Approximate values from a learned model for materials that may not exist (not first-principles results).

Calculations on Sn₂CuGa [Pmma] with ML-r2SCAN yield a R(633 nm) of 76 %.